Predictions of a model fitted to DFT for real and hypothetical materials (not first-principles results).

When Mn2HgAsSe6 in P3 is calculated with ML-r2SCAN+rVV10, the density is 6.10 g/cm³.

We ran ML-r2SCAN+rVV10 on C18H12N2SrO2 in P21/m and found that its volume is 10.09 Å³ per atom.

When C4H13Na5O16V2 in C2/c is calculated with ML-r2SCAN+rVV10, the predicted least direct gap is 3.31 eV.

When Cs10SnBi4I6Br18 in P312 is calculated with ML-r2SCAN shifted to the HSE06 gap+SOC, the efficiency of an ideal solar cell 0.5 μm thick by direct absorption is 16.9 %.

When amorphous Ta61Ba31Ti8 oxide is calculated with ML-r2SCAN+rVV10 (remark: a learned potential made the glass), the mean coordination of the cations is 6.39.

When CsRbSn2Zn3 in R-3m is calculated with ML-r2SCAN+SOC, the conduction spin splitting is 0.0 meV.

We ran ML-r²SCAN on SrLaRhCO6 in P21/m and found that its density is 5.84 g/cm³.

When Y2CoCu in Amm2 is calculated with ML-r²SCAN, the magnon bandwidth is 343 meV.